{"compound": "cobalt bismuth sulfide CoBiS3", "space_group": "#62", "system": "(Co_Bi + Bi_Co) defect complex, charge: 0", "method": "ML-r2SCAN", "ΔE for site exchange of a nearby atom pair [eV]": 2.95}
{"compound": "La2Ag7 intermetallic", "space_group": "#63", "system": "(Ag_La + La_Ag) defect complex, charge: 0", "method": "ML-r2SCAN", "ΔE for site exchange of a nearby atom pair [eV]": 1.44}
{"compound": "Mg3Ti4Si8B4", "space_group": "#63", "system": "(Si_Mg + Mg_Si) defect complex, charge: 0", "method": "ML-r2SCAN", "ΔE for site exchange of a nearby atom pair [eV]": 1.79}
{"compound": "Sc7PS7", "space_group": "#216", "system": "(P_Sc + Sc_P) defect complex, charge: 0", "method": "ML-r2SCAN", "ΔE for site exchange of a nearby atom pair [eV]": 7.05}
{"compound": "Zn3Ti2O7", "space_group": "Cmc21", "system": "Zn and Ti on each other's sites, charge: 0", "method": "ML-r2SCAN", "ΔE for site exchange of a nearby atom pair [eV]": 0.47}
{"compound": "calcium neodymium hydride Ca2Nd2H", "space_group": "#123", "system": "(Ca_Nd + Nd_Ca) defect complex, charge: 0", "method": "ML-r2SCAN+rVV10", "ΔE for site exchange of a nearby atom pair [eV]": 0.05}
{"compound": "YTe (yttrium monotelluride)", "space_group": "#164", "system": "(Y_Te + Te_Y) defect complex, charge: 0", "method": "ML-r2SCAN+rVV10", "ΔE for site exchange of a nearby atom pair [eV]": 6.38}
{"compound": "silver beryllium zirconium selenide Ag2BeZrSe4", "space_group": "#82", "system": "(Be_Zr + Zr_Be) defect complex, charge: 0", "method": "ML-r2SCAN+rVV10", "ΔE for site exchange of a nearby atom pair [eV]": 0.95}